Compound  Space group  Case  Method  Remark  Transition level above valence band (+1/0) [eV]
SnSeS  P3m1  Al on Sn's site  ML-DD-RSH-CAM  further charges may be stable  0.54
Ba2TeSe  Fm-3m  interstitial Se  ML-HSE  further charges may be stable  0.21
Ta2Ni3S8  Pbam  F on S's site  ML-HSE  further charges may be stable  0.63
RhSbSe  P2_13  As_Se  ML-HSE  further charges may be stable  0.08
TiNbO3N  P2_1/c  O_Ti  ML-r²SCAN with HSE06 band edges  further charges may be stable  1.11
SiSe2  Ibam  As_Se  ML-r²SCAN+rVV10 with HSE06 band edges  further charges may be stable  0.41
OsOCl3  P4_2/mnm  Os_i  ML-r²SCAN with HSE06 band edges  further charges may be stable  1.06
Sr2In2O5  C2/m  H_i  ML-r²SCAN with HSE06 band edges  further charges may be stable  3.00
BaTaF7  Pa-3  F_i  ML-HSE  further charges may be stable  1.52
Ba3MgNb2O9  P-3m1  W on Nb's site  ML-HSE  further charges may be stable  3.60
Fe6NiPb26Se9S27  R3m  Ni on S's site  ML-r²SCAN with HSE06 band edges  further charges may be stable  0.59
CaYCuTeSe2  Cmcm  Mg_Cu  ML-DD-RSH-CAM  further charges may be stable  1.71
Tb₃CuSiSe₇  P6₃, No. 173  Ti-on-Tb substitution  ML-r²SCAN with HSE06 band edges  further charges may be stable; 4f levels left out  0.92
K2NaAlH2F4  I4/mmm  F vacancy  ML-HSE  further charges may be stable  4.77
PrOBr  P4/nmm  Cl_O  ML-HSE  further charges may be stable; 4f levels left out  5.26
chalcopyrite CuInTe2  -  Te_i  ML-r²SCAN+rVV10 with HSE06 band edges  further charges may be stable  0.14
ordered Ga0.5Al0.5As  I-42d  As_Ga  ML-HSE  further charges may be stable  0.94
TlGeF5  C2/c  H_i  ML-r²SCAN with HSE06 band edges  further charges may be stable  3.66
Na8TiSb4  Fd-3m  W_Sb  ML-r²SCAN+rVV10 with HSE06 band edges  further charges may be stable  0.56
BaWO4  P2_1/c  F_O  ML-r²SCAN with HSE06 band edges  further charges may be stable  3.92
Li2O  Fm-3m  Co on Li's site  ML-HSE  further charges may be stable  4.12
BaSb2O6  P-31m  N_O  ML-HSE  further charges may be stable  1.38
VOS3  P-31m  v_V  ML-r²SCAN+rVV10 with HSE06 band edges  further charges may be stable  0.32
ScTl3Ag4Te6Se2  I-42d  Te_i  ML-r²SCAN+rVV10 with HSE06 band edges  further charges may be stable  0.23